Surrogate-model predictions

[ML-estimated HSE] cubic diamond (C), Na-Au pair (Na_{i}–Au_{C}): binding energy (positive if they attract) (Au_C(0) + Na_i(+1) → Au_C–Na_i(+1)) = 1.56 eV
[ML-HSE] Si, O-Pd pair (O_{i}–Pd_{Si}): binding energy (positive if they attract) (Fermi level at the conduction band's bottom) = 0.48 eV
[surrogate HSE] c-BN, Cu-Al pair (Cu_{i}–Al_{B}): binding energy (positive if they attract) (Al_B(0) + Cu_i(+1) → Al_B–Cu_i(+1)) = 0.23 eV
[ML-estimated HSE] corundum (Al2O3), S-C pair (S_{O}–C_{O}): binding energy (positive if they attract) (C_O(+1) + S_O(0) → C_O–S_O(+1)) = 1.62 eV
[estimated HSE] alpha-quartz SiO2 [P3221], F on O's site next to Nb on Si's site: binding energy (positive if they attract) (F_O(0) + Nb_Si(0) → F_O–Nb_Si(0)) = 2.3 eV
[ML-estimated HSE] 4H-SiC, Pt-Cl pair (Pt_{Si}–Cl_{C}): binding energy (positive if they attract) (Cl_C(+3) + Pt_Si(0) → Cl_C–Pt_Si(+3)) = 1.15 eV
[ML-estimated HSE] MgO, Na-Ge pair (Na_{Mg}–Ge_{Mg}): binding energy (positive if they attract) (Ge_Mg(0) + Na_Mg(-1) → Ge_Mg–Na_Mg(-1)) = 0.13 eV
[estimated HSE] GaSb, Si-Na pair (Si_{Sb}–Na_{Ga}): binding energy (positive if they attract) (Na_Ga(-2) + Si_Sb(-1) → Na_Ga–Si_Sb(-3)) = -0.51 eV
[surrogate HSE] AlN, Zr-Mn pair (Zr_{Al}–Mn_{Al}): binding energy (positive if they attract) (Mn_Al(+1) + Zr_Al(+1) → Mn_Al–Zr_Al(+2)) = -0.34 eV
[ML-estimated HSE] monoclinic ZrO2 [P2_1/c, #14], Mg-C pair (Mg_{Zr}–C_{Zr}): binding energy (positive if they attract) (C_Zr(+1) + Mg_Zr(0) → C_Zr–Mg_Zr(+1)) = 1.27 eV
[ML-predicted HSE] rutile SnO2, Na-C pair (Na_{i}–C_{O}): binding energy (positive if they attract) (C_O(+6) + Na_i(+1) → C_O–Na_i(+7)) = -1.7 eV
[ML-predicted HSE] HfO2 [Pca21], La on Hf's site next to W on Hf's site: binding energy (positive if they attract) (La_Hf(-1) + W_Hf(-1) → La_Hf–W_Hf(-2)) = 0.08 eV
[ML-predicted HSE] CdTe, H-Y pair (H_{i}–Y_{Cd}): binding energy (positive if they attract) (Fermi level at the conduction band's bottom) = 0.66 eV
[ML-HSE] GaAs, Fe-S pair (Fe_{i}–S_{As}): binding energy (positive if they attract) (Fermi level at the valence band's top) = -0.38 eV
[ML-HSE] ordered Hf0.5Zr0.5O2 [Pc, #7], Sr-Si pair (Sr_{Hf}–Si_{Zr}), an ordered alloy: binding energy (positive if they attract) (between neutral defects) = 1.54 eV
[estimated HSE] GaN, F-C pair (F_{i}–C_{Ga}): binding energy (positive if they attract) (Fermi level at the conduction band's bottom) = 1.48 eV
[surrogate HSE] cubic BAs, N-Mg pair (N_{As}–Mg_{B}): binding energy (positive if they attract) (Mg_B(-1) + N_As(0) → Mg_B–N_As(-1)) = 1.47 eV
[surrogate HSE] ZnO, complex of an interstitial vanadium atom and an interstitial Ni atom: binding energy (positive if they attract) (Ni_i(+1) + vanadium_i(+2) → Ni_i–vanadium_i(+3)) = -0.64 eV
[ML-predicted HSE] hexagonal La2O3 [P-3m1, #164], F-As pair (F_{O}–As_{La}): binding energy (positive if they attract) (between neutral defects) = 1.27 eV
[ML-HSE] diamond-cubic Ge [Fd-3m], As on Ge's site next to Te on Ge's site: binding energy (positive if they attract) (As_Ge(+1) + Te_Ge(+2) → As_Ge–Te_Ge(+3)) = -0.86 eV
[surrogate HSE] bixbyite scandium oxide, defect pair of a Na atom occupying a Sc lattice site and Mn at an interstitial site: binding energy (positive if they attract) (Na_Sc(-2) + Mn_i(+2) → Na_Sc–Mn_i(0)) = 1.67 eV
[ML-predicted HSE] c-In2O3, Zr-Be pair (Zr_{In}–Be_{In}): binding energy (positive if they attract) (Be_In(0) + Zr_In(+1) → Be_In–Zr_In(+1)) = 0.2 eV
[ML-estimated HSE] anatase TiO2, Cr-In pair (Cr_{i}–In_{Ti}): binding energy (positive if they attract) (In_Ti(-1) + Cr_i(0) → In_Ti–Cr_i(-1)) = 0.19 eV
[ML-estimated HSE] CuAu-I ordered In0.5Ga0.5As [P-4m2, #115], Cd-C pair (Cd_{Ga}–C_{Ga}), an ordered alloy: binding energy (positive if they attract) (between neutral defects) = 1.14 eV